Estimates, from a fitted model

Columns: ML-estimated compression modulus [GPa]; ML-estimated melting point [K]; ML-estimated highest optical phonon frequency [wavenumbers]
LiTlO2: 96, 1287, 538
TaTiGaO6: 205, 1745, 875
Na3O5Cl: 34.5, 777, 1108
La2Ni9Pt: 139, 1675, 284
SrGa2H8: 15.8, 468, 1982
Al6Cd3Mn2Se14: 44.7, 1336, 376
Tl2InAg4I3Br6: 15.9, 594, 198
KNb(GeO3)2: 65, 1424, 927
SmMgO3: 148, 2150, 652
Ca2Sb2Se3O15: 54, 1160, 907
AuSCl7: 9.0, 283, 590
Si3Pd: 126, 1057, 431
Mg2TaSi2Ir5: 236, 2044, 450
MgTi4N5: 262, 2756, 637
Fe2TlP: 76, 1116, 400
Mg0.1Al2.9O4: 224, 2086, 832
K1.5Na0.5ZnC2O6: 44.7, 925, 1436
Mo8H7S2Br (P-1): 104, 1201, 1569
La0.2Gd0.8: 34.1, 1365, 116
BaY2O4 (barium yttrium oxide): 119, 2384, 595
Sm1.91Bi0.09Ir2O7: 198, 1900, 665
Ba0.92Ni4Sn5Sb7: 85, 1073, 212
Fe2.925Ca0.081Mg0.069Al1.9Si2.85Ge0.15O12: 178, 1706, 1010
Cd0.95S0.05: 49.1, 638, 160